Task: estimate the ML-r2SCAN meta-GGA result for Ru2CoMg3 (P4/mmm).
Answer: E_form 0.11 eV/atom